Fe4Ni5Zn (#47)
functional: ML-PBEsol
electrical resistivity at 300 K: 3.9 μΩ cm

CdZnTe2(001) [zincblende (100)]/AlAs(110) heterojunction
functional: ML-r2SCAN+rVV10 with HSE06 band edges
VBO (CdZnTe2 − AlAs): 0.5 eV

RaHAt (#7)
functional: ML-r2SCAN
enthalpy of formation: -1.3 eV atom⁻¹

Nb2Ru (#139), (103) slab
functional: ML-PBEsol
work function Φ: 4.4 eV

Mn2Co21Pt6 (#225)
functional: ML-r2SCAN
average linear thermal expansion coefficient at 300 K: 11 10⁻⁶/K

HgCd2TeS2 (#36), T/K = 300
functional: ML-r2SCAN+rVV10
phonon thermal conductivity of the isotopically pure crystal: 0.8 W/(m K)

CsVHP3O10 (#15)
functional: ML-r2SCAN+U and HSE06
high-frequency dielectric constant: 2.6

Na2Pd3 (#12), neutral vacancy on the Na sublattice (VNa), Na-rich chemical potentials
functional: ML-r2SCAN
formation enthalpy: 1.4 eV

a-Si0.42B0.24Ge0.23P0.11O1.935
functional: ML-r2SCAN+rVV10
remark: a learned potential made the glass
formation energy per atom (E_form): -2.5 eV atom⁻¹

GaOCl (#92)
functional: ML-r2SCAN
remark: without LO-TO splitting
highest-frequency Γ mode without LO–TO splitting: 749 cm^-1

GaBO3 (#15), (010) slab
functional: ML-r2SCAN
ionisation energy: 7.6 eV

KLiP4PdO12 (#3)
functional: ML-r2SCAN
high-frequency dielectric constant: 2.6

V(110) deposited on β-YF3-structured YF3(111)
functional: ML-r2SCAN+rVV10
remark: this method failed a lab check
work of separation: 1.1 J/m2

Ti5Ga2B3 (#166), Ti vacancy diffusion, path: the easiest
functional: ML-r2SCAN on a learned potential's paths
E_mig: 2.9 eV

Ti3Si/a-SiO2 interface
functional: ML-r2SCAN
remark: a learned potential made the glass
unrelaxed interfacial separation energy per unit area: 2.3 J/m2

a-Ba0.66Ge0.18Nb0.16O1.42
functional: ML-r2SCAN
remark: a learned potential made the glass
low-frequency dielectric constant: 15